These calculated values have been blurred a little, so none is exact

* α-germanium, Sn-As pair (Sn_Ge–As_Ge): approximate DFT-HSE06 pairing energy (p-type limit, EF = Ev, energy released on pairing) 0.05 eV
* 4H-carborundum, C-P pair (C_i–P_C): approximate DFT-HSE06 (remark: P_C–C_i(0) is lower with its parts further apart) pairing energy (P_C^+1 + C_i^-1 ⇌ (P_C-C_i)^0, energy released on pairing) 0.77 eV